Estimated by a model fitted to DFT

[estimated r2SCAN+rVV10] cubic ZrIr₃ (100) on a hexagonal PtSn (101̄1) substrate: separation work = 3.66 J/m2
[estimated r2SCAN+rVV10] I4/mmm TiAl3(112) on Pm-3m FeRh(110): separation work = 3.86 J/m2
[estimated r2SCAN+rVV10] Pm-3m HoTl(110) on R-3m LaCuO2(01-12) (remark: this method failed a lab check: work of separation): separation work = 1.55 J/m2
[estimated r2SCAN+rVV10] Cmcm Hf3AlN(001) on P3121 GeO2(10-10) (remark: this method failed a lab check: work of separation): separation work = 3.85 J/m2
[estimated r2SCAN+rVV10] I4/mmm SrGa4(112) on P63/mmc La(0001): separation work = 1.88 J/m2
[estimated r2SCAN+rVV10] orthorhombic Cr₃C (011) on a monoclinic CaAl₄O₇ (110) substrate (remark: this method failed a lab check: work of separation): separation work = 2.48 J/m2
[estimated r2SCAN+rVV10] orthorhombic Cu₂SnTe₃ (010) on an orthorhombic Rb₂PtS₂ (001) substrate (remark: this method failed a lab check: work of separation): separation work = 0.39 J/m2
[estimated r2SCAN+rVV10] trigonal BiPO₄ (101̄0) on a rhombohedral BaNiF₆ (112̄0) substrate: separation work = 0.27 J/m2
[estimated r2SCAN+rVV10] trigonal MgO₂H₂ (0001) on a cubic GeTe (111) substrate: separation work = 0.24 J/m2
[estimated r2SCAN+rVV10] YF₃ (111) covered by CoAl (110) (remark: this method failed a lab check: a work of adhesion's change between two substrates): ideal work of separation (W_sep) = 0.68 J/m2
[estimated r2SCAN+rVV10] cubic ZnTe (110) on a cubic YNiSb (100) substrate: separation work = 0.93 J/m2
[estimated r2SCAN+rVV10] orthorhombic TaNi₃ (010) on a tetragonal Ir₃Si (101) substrate: separation work = 5.32 J/m2